Estimated by a model fitted to DFT

YAg(110)/Ir₂P(100) interface; surrogate r2SCAN+rVV10; W_sep 4.4 J/m^2
Cr(110)/YNbO₄(221̄) interface; surrogate r2SCAN+rVV10 (remark: this method failed a lab check: work of separation); W_sep 1.9 J/m^2
PbI₂(0001)/LaOF(101) interface; surrogate r2SCAN+rVV10; W_sep 0.2 J/m^2
Rh(111)/B-terminated W₂B(001) interface; surrogate r2SCAN+rVV10 (remark: this method has passed no lab check, and failed one on pairs that react); W_sep 4.9 J/m^2
TiN(100)/TaN(101̄0) [P6̄m2] interface; surrogate r2SCAN+rVV10; W_sep 3.4 J/m^2
CuSe₂(010)/ThRh₃(100) interface; surrogate r2SCAN+rVV10; W_sep 3.3 J/m^2
CoAl(110) on TiSi2(001) (C49 structure); surrogate r2SCAN+rVV10 (remark: this method has passed no lab check, and failed one on pairs that react); W_sep 3.4 J/m^2
Cr₃C₂(001)/AgAuF₄(110) interface; surrogate r2SCAN+rVV10 (remark: this method failed a lab check: work of separation); W_sep 3.1 J/m^2
PrBr₃(101̄1)/HfS₃(001) interface; surrogate r2SCAN+rVV10; W_sep 0.2 J/m^2
BeTe(110)/AgLaOS(001) interface; surrogate r2SCAN+rVV10; W_sep 0.6 J/m^2
Cmcm SrSn(010) on P42/mnm CoGa3(111); surrogate r2SCAN+rVV10; W_sep 1.2 J/m^2
PtSn₂(110)/Ru(0001) interface; surrogate r2SCAN+rVV10; W_sep 3 J/m^2
CuAu(101)/TaN-terminated Ta₂N(1̄21̄1) interface; surrogate r2SCAN+rVV10 (remark: this method has passed no lab check, and failed one on pairs that react); W_sep 3.1 J/m^2
ZnWO₄(110)/Al₅C₃N(0001) interface; surrogate r2SCAN+rVV10; W_sep 1.6 J/m^2
ThS₂(100)/InGaAs₂(100) [zincblende (110)] interface; surrogate r2SCAN+rVV10; W_sep 0.5 J/m^2
TaNi₂(001)/MgSe₂(110) interface; surrogate r2SCAN+rVV10 (remark: this method failed a lab check: work of separation); W_sep 2.7 J/m^2
Ti₃Ge(110)/Na₃As(0001) interface; surrogate r2SCAN+rVV10 (remark: this method failed a lab check: work of separation); W_sep 0.9 J/m^2
ZrSiSe(001)/MnAl(001) interface; surrogate r2SCAN+rVV10; W_sep 1.3 J/m^2
LiGa(111)/NiPS₃(001) interface; surrogate r2SCAN+rVV10 (remark: this method failed a lab check: work of separation); W_sep 0.7 J/m^2
V(100)/hexagonal Si₃N₄(101̄0) interface; surrogate r2SCAN+rVV10 (remark: this method failed a lab check: work of separation); W_sep 3.9 J/m^2
P63/mmc Tl(10-10) on C2/c BiVO4(010); surrogate r2SCAN+rVV10 (remark: this method failed a lab check: work of separation); W_sep 0.6 J/m^2
YGe₃(010)/TeO₂(100) interface; surrogate r2SCAN+rVV10 (remark: this method failed a lab check: work of separation); W_sep 3.5 J/m^2
hexagonal La(0001)/Fe(110) interface; surrogate r2SCAN+rVV10; W_sep 3.1 J/m^2
Pd₂Si(101̄0)/MoP₂(010) interface; surrogate r2SCAN+rVV10; W_sep 2.1 J/m^2